Properties predicted by machine learning for known or invented materials (not first-principles results).

## Cl4K2Pb (space group I4/mmm, no. 139)
ML-r²SCAN+rVV10 results
conduction-band effective mass: 0.48 mₑ

## NiScSe3Sr(1 1 0) surface (space group Cmcm, no. 63)
ML-r²SCAN results
E_surf: 0.55 J m⁻²

## In0.125Al0.125Ga0.75As0.4375Sb0.5625/InP on InP(001)
ML-HSE06 with spin–orbit coupling results
remark: this method failed a lab check
Ec(InP) - Ec(In0.125Al0.125Ga0.75As0.4375Sb0.5625): -0.26 eV

## BiPdSc2 (space group P4/mmm, no. 123)
ML-r²SCAN results
modulus of elasticity in shear: 27.9 GPa

## H2I6Re (space group P-31m, no. 162)
ML-r²SCAN results
predicted band gap: 1.13 eV

## melt-quenched amorphous Te55Ge27Se18
ML-r²SCAN+rVV10 results
remark: a learned potential made the glass
volumetric mass density: 5.12 g cm⁻³

## Hf5ZnSnSb2 (space group Cmcm), Sb migration by the interstitial mechanism, path: the easiest
ML-r²SCAN+rVV10 on a learned potential's paths results
migration energy ΔEm: 1.06 eV

## Mg3AlGa5 (space group Amm2)
ML-r²SCAN results
predicted band gap: 0.00 eV

## Ti (space group P63/mmc, no. 194), single gallium impurity atom
ML-r²SCAN results
enthalpy of solution from the pure element: -1.15 eV

## F3K3Mo2O6 (space group P63/mmc, no. 194)
ML-r²SCAN results
conduction-band effective mass: 6.7 mₑ

## AgAl6Au2Li3O12(1 0 2) surface (space group P21, no. 4)
ML-r²SCAN results
ionization potential: 4.95 eV

## Pd5In3/boron phosphide (001) Schottky junction
ML-r²SCAN with HSE06 band edges results
remark: this method failed a lab check
Schottky barrier to the conduction band: 1.35 eV

## B7Co4Mo3(1 0 0) surface (space group Cmcm, no. 63)
ML-r²SCAN results
E_ads of OH (r2SCAN): -1.19 eV

## BeF12Mg2Zn (space group P-1, no. 2)
ML-HSE results
high-frequency dielectric constant ε∞: 2.13

## Al2K2O9Sb2 (space group P-3c1, no. 165)
ML-r²SCAN results
static dielectric constant: 7.6

## As2S6Se3 (space group I-43m, no. 217)
ML-r²SCAN results
r2SCAN high-frequency relative permittivity: 5.15

## melt-quenched amorphous Zr93H7 (density 3.035 g/cm³)
ML-r²SCAN+rVV10 results
remark: a learned potential made the glass
Young's modulus E: 116 GPa

## O3Rh2(II), F_O, at the chemical potential limit most favorable to the defect
ML-r²SCAN with HSE06 band edges results
remark: further charges may be stable
defect formation energy E^f for a mid-gap Fermi level: 1.12 eV

## Rh2Sb on H-terminated diamond(111)
ML-r²SCAN with HSE06 band edges results
remark: this method failed a lab check
Schottky barrier to the conduction band: 4.83 eV

## BaMg2Sb2(0001) (P-3m1) deposited on LaCuO2(01-12) (R-3m)
ML-r²SCAN+rVV10 with HSE06 band edges results
Ev(BaMg2Sb2) - Ev(LaCuO2): 2.24 eV

## KZn2TlSb2 (space group P-3m1)
ML-HSE results
high-frequency dielectric constant ε∞: 13.0

## M-type HoO4Ta, Co_Ta
ML-r²SCAN with HSE06 band edges results
remark: further charges may be stable; 4f levels left out
E(+1/0) - E_VBM: 0.95 eV

## AuLa2NNi(1 1 5) surface (space group P4/mmm, no. 123)
an ML model of the study of adsorption in HSE06+D4 (starting from r²SCAN's structures) results
HSE06+D4 adsorption energy of hydrogen: -0.81 eV

## melt-quenched amorphous Se51Ti25S24
ML-r²SCAN with HSE06's shift results
remark: a learned potential made the glass; this method failed a lab check
predicted Tauc-plot optical bandgap: 1.57 eV